Surrogate-model predictions

Pm-3m TbHg(110) on top of Fm-3m Rh(111) was studied in ML-r2SCAN+rVV10, where its W_sep equals 3.73 J m-2.
Within ML-r2SCAN+rVV10, Fd-3m YPt2(100) on top of P63mc GaN(11-20) (remark: this method failed a lab check: work of separation) is found to have a W_sep of 2.49 J m-2.